Machine-learning estimates, not calculations

4H-SiC (space group P6₃mc), carbon–chromium complex (C_Si–Crᵢ) / estimated DFT-HSE06 / binding energy (positive if they attract) (between neutral defects) 1.71 eV